Approximate values from a learned model

P-3m1 SrMg2Bi2(0001) on I-42d SiO2(100) | ML-r²SCAN+rVV10 with HSE06 band edges | Ev(SrMg2Bi2) - Ev(SiO2): 5.39 eV
amorphous Ti65Se35 oxide | ML-DFT-r2SCAN (remark: a learned potential made the glass) | formation energy per atom: -2.32 eV/atom